{"compound": "CuPSe", "space_group": "Pnma, No. 62", "system": "(011) surface", "method": "ML-PBEsol", "electron work function [eV]": 5.28}
{"compound": "ScNi5Ru7", "space_group": "Imm2", "method": "ML-r2SCAN", "formation energy from the elements [eV/atom]": 0.00}